Surrogate-model predictions

film of FeSi-type PdGa (110) on cubic potassium zinc fluoride (110) by ML-estimated r2SCAN+rVV10 (remark: this method failed a lab check: work of separation) => ideal work of separation 0.84 J/m²
film of hexagonal molybdenum phosphide (0001) on cubic rubidium auride oxide (100) by ML-estimated r2SCAN+rVV10 (remark: this method failed a lab check: work of separation) => ideal work of separation 0.95 J/m²
Cmce Ga(111) on I4/mmm In(101) by ML-estimated r2SCAN+rVV10 => ideal work of separation 1.21 J/m²
film of D019 trititanium aluminide (0001) on orthorhombic iron diphosphide (001) by ML-estimated r2SCAN+rVV10 (remark: this method failed a lab check: work of separation) => ideal work of separation 4.63 J/m²